Estimates, from a fitted model

ML-estimated band gap [eV]
CuS1.99Se0.01Sm 2.2
Cd<sub>10.8</sub>Ni<sub>1.2</sub>Ge<sub>17</sub>B<sub>8</sub>O<sub>58</sub> 4.1
Al2EuAs2 0.76
Ge<sub>0.6</sub>Hf<sub>0.4</sub>O<sub>2</sub> 5.5
Mg3Cr2SiO8 3.5
AlO$_8$Sb$_2$Sm 3.8
Cs<sub>0.8</sub>In<sub>0.9</sub>Sn<sub>0.1</sub>Se<sub>2</sub> 2.2
SrAs<sub>2</sub>GeS<sub>6</sub> 2.4
tetragonal K<sub>2</sub>InCuS<sub>2</sub> [I-4m2, tetragonal] 1.8
AgSb(PSe<sub>3</sub>)<sub>2</sub> 1.7
Ge<sub>0.99</sub>Sn<sub>0.01</sub>Se 1.2
LiSe<sub>8</sub>Ge<sub>3</sub>Ga 2.4
monoclinic Cu<sub>2</sub>As<sub>2</sub>GeS<sub>6</sub> [Cc, monoclinic] 1.8
ErCeSe<sub>3</sub> 1.1
NdFe2Cl0.95Br0.05O4 1.8
CdLuTe<sub>2</sub>H 1.4
In2Al3N5 3.2
LiGa<sub>2</sub>CuSb<sub>4</sub> 0.55
CuPSe<sub>3</sub> 1.7
cubic CsTi<sub>1.58</sub>W<sub>0.42</sub>O<sub>6</sub> [Fd-3m, cubic] 3.1
EuTa<sub>2</sub>BiS<sub>8</sub> 1.1
CuInSe<sub>0.33</sub>S<sub>1.67</sub> 1.3
Cl<sub>11</sub>CsNb<sub>3</sub>V 1.2
PrBe<sub>3</sub>As<sub>3</sub> 0.33
Sr<sub>2</sub>HfTe<sub>2</sub>S<sub>2</sub> 1.1
Cs<sub>2</sub>MgAs<sub>0.2</sub>P<sub>3.8</sub>H<sub>8</sub>O<sub>16</sub> 6.6
RbPb0.61Sn0.39I3 1.5
RbNd<sub>0.75</sub>Dy<sub>0.25</sub>Te<sub>2</sub> 2.1
Sb<sub>6</sub>Fe<sub>4</sub>S<sub>13</sub> 0.9
Na2AlS3 3.6
ErFe4Cu0.75Co2.25O12 1.2
Al0.96Ga0.04N 5.9